Machine-learning estimates, not calculations

ML-predicted r2SCAN+rVV10 predicts that TaSb2(001) on a VN(100) substrate has an ideal work of separation of 2.24 J/m2.
ML-predicted r2SCAN+rVV10 gives SmRh(100) on a V3Ge(110) substrate an ideal work of separation of 5.06 J/m2.
ML-predicted r2SCAN+rVV10 predicts that AuSn4(001) on a HoHg(111) substrate has an ideal work of separation of 2.25 J/m2.
ML-predicted r2SCAN+rVV10 predicts that AlP(110) on a RbAu(110) substrate has an ideal work of separation of 0.87 J/m2.
ML-predicted r2SCAN+rVV10 predicts that Sr4P2O(001) on a K3OI(100) substrate has an ideal work of separation of 0.97 J/m2.
ML-predicted r2SCAN+rVV10 gives SrPd2(100) on a BeTe(100) substrate (remark: this method failed a lab check: work of separation) an ideal work of separation of 2.28 J/m2.
ML-predicted r2SCAN+rVV10 predicts that P63/mmc Ta3AlC2(0001) on Pnnm OsP2(010) (remark: this method failed a lab check: work of separation) has an ideal work of separation of 5.64 J/m2.
ML-predicted r2SCAN+rVV10 predicts that Ca2Pt3O8(0001) on an InNbO4(010) substrate has an ideal work of separation of 0.83 J/m2.